Estimated by a model fitted to DFT

ML-estimated HSE run on molybdenite (MoS2) (P63/mmc), Ti–Ni defect pair (Ti_Mo–Ni_Mo) finished: E_b for p-type limit, E_F = E_v (isolated defects minus complex) = 0.17 eV
surrogate HSE run on hexagonal GaN, C–Fe defect pair (C_i–Fe_Ga) finished: E_b for (Fe_Ga–C_i)′ formed from Fe_Ga′ + C_i× (isolated defects minus complex) = 1.14 eV
ML-HSE run on monoclinic ordered Hf0.5Zr0.5O2 (Pc), vacancy–Ta defect pair (V_O–Ta_Zr), ordered alloy structure (remark: shallow levels aren't counted) finished: double acceptor level (1-/2-) below E_c = 0.55 eV
ML-r²SCAN run on 4H-SiC (P63mc), diffusion of interstitial O, 2+ charge state finished: migration barrier = 3.03 eV